Surrogate-model predictions

surrogate r2SCAN run on orthorhombic Si2N2O, +2 state of vacancy-mediated Te_N (V_N partner) finished: long-range migration barrier = 4.64 eV
ML-estimated HSE06 run on 4H-SiC, Zn-on-Si substitution as a nearest neighbour of a vacancy on the C sublattice finished: fixed-charge binding energy (q = 0) = 3.34 eV
estimated HSE06 run on wurtzite AlN, Sr_Al-N_i pair finished: reaction energy gain for Sr_Al(-1) + N_i(0) → Sr_Al–N_i(-1) = 0.59 eV
ML-estimated HSE06 run on HfSiO4 [I41/amd], Ag at a site normally held by Si and one Ba atom in place of a host Si atom side by side finished: binding energy of the -2 complex = 0.96 eV
surrogate HSE06 run on 2H-WS2, Se_S substitutional defect next to the C_S substitutional defect (remark: shallow levels aren't counted) finished: transition level above valence band (-1/-2) = 1.4 eV
ML-estimated HSE06 run on tetragonal SnO, germanium on the tin site paired with nitrogen on the oxygen site finished: binding energy (attraction positive) for Ge_Sn(0) + N_O(-1) → Ge_Sn–N_O(-1) = 0 eV
estimated HSE06 run on HfZrO4 [Pc], Se-on-O substitution immediately neighbouring one Li atom in an interstitial position, an ordered alloy (remark: shallow levels aren't counted) finished: ε(+7/+5) − E_V = 0.61 eV
ML-HSE06 run on cubic BN, one F atom in place of a host N atom with Y substituting for B as its nearest neighbour (remark: shallow levels aren't counted) finished: 0/-1 level below the conduction band minimum = 0.65 eV
ML-HSE06 run on periclase (MgO), interstitial Cr next to interstitial H (remark: shallow levels aren't counted) finished: E(+3/+2) − E_VBM = 2.63 eV
ML-HSE06 run on α-quartz SiO2, Nb in place of one Si atom paired with a missing O atom (remark: shallow levels aren't counted) finished: (0/-1) level measured from the valence band maximum = 6.04 eV
ML-predicted HSE06 run on La2O3, I(i) [+3], hexagonal finished: migration barrier = 1.54 eV
estimated HSE06 run on β-Si3N4, 1NN complex of the Li_i defect with the Li-on-Si substitution finished: binding energy (positive if they attract) (Li_Si(-3) + Li_i(+1) → Li_Si–Li_i(-2)) = 3.07 eV
surrogate HSE06 run on cubic GaAs, As_Ga-Li_i pair finished: binding energy for all-neutral constituents = 0.32 eV
ML-HSE06 run on InGaZnO4 [P2/m], Li on In's site next to Si on Ga's site, an ordered alloy finished: binding energy evaluated at mid-gap = 0.73 eV
ML-predicted HSE06 run on alpha-GaN, Zn on Ga's site next to interstitial Ni finished: pair binding energy (Zn_Ga(-1) + Ni_i(+2) → Zn_Ga–Ni_i(+1)) = 1.51 eV
surrogate HSE06 run on Si-I, interstitial Co next to interstitial Na (remark: shallow levels aren't counted) finished: location of ε(+1/0) above the valence band edge = 1.02 eV
ML-estimated r2SCAN run on GaP, Ba(i) carrying total charge +2, zinc-blende finished: hopping barrier for long-range diffusion = 1.24 eV
ML-HSE06 run on ZB InP, O occupying one P site and Be occupying one In site on neighbouring sites finished: binding energy (Fermi level at mid-gap) = 0.7 eV
ML-predicted HSE06 run on rutile SnO2, interstitial Ni and a single Be interstitial on neighbouring sites finished: complex binding energy for total charge +3 = -0.74 eV
ML-predicted HSE06 run on α-Al2O3 [R-3c], one B atom in place of a host Al atom paired with a single Fe atom replacing Al at nearest-neighbour distance (remark: shallow levels aren't counted) finished: E_C − ε(-2/-3) = 0.5 eV
surrogate HSE06 run on polar orthorhombic HfO2, Si on the Hf site beside a Cd_Hf substitution (remark: shallow levels aren't counted) finished: +1/0 thermodynamic level (from VBM) = 0.74 eV
ML-predicted HSE06 run on Y3Al5O12, +1 state of the In interstitial, garnet finished: migration enthalpy = 0.73 eV
surrogate HSE06 run on rhombohedral LaAlO3, As-on-O substitution in the first coordination shell of Zn at a site normally held by La (remark: shallow levels aren't counted) finished: (+6/+4) level measured from the valence band maximum = 0.51 eV
ML-estimated HSE06 run on bixbyite Y2O3, substitutional Ta on the Y site next to interstitial K finished: binding energy (Fermi level at the conduction band's bottom) = 0.62 eV
surrogate HSE06 run on anatase TiO2 [I41/amd], tungsten at a titanium site next to interstitial carbon finished: binding energy in the neutral charge state = 0.84 eV
surrogate r2SCAN run on ZnTe [F-43m], Sr hopping via vacancies, zinc-blende, on Zn's site, paired with a vacancy of Zn, charge -2 finished: migration enthalpy = 1.61 eV
ML-predicted r2SCAN run on Ge [Fd-3m], Ni migration by the vacancy mechanism, diamond-cubic, on Ge's site, paired with a vacancy of Ge, charge +2 finished: migration barrier = 1.08 eV
ML-estimated r2SCAN run on CaF2, 0 state of Sn on Ca moving with a neighbouring V_Ca, fluorite-type finished: energy barrier for diffusion (excluding formation) = 2.4 eV
estimated r2SCAN run on TiC, Be_C + V_C complex, rock-salt finished: activation energy for migration = 4.13 eV
ML-predicted HSE06 run on c-In2O3, Be_In-Si_In pair finished: binding energy of the +1 complex = 0.72 eV
ML-predicted HSE06 run on cubic AlAs, Ge on the Al site next to N replacing an As atom finished: binding energy (positive if they attract) (Fermi level at the valence band's top) = -0.15 eV
ML-estimated r2SCAN run on cuprite Cu2O, interstitially diffusing W with charge +4 finished: hopping barrier for long-range diffusion = 1.38 eV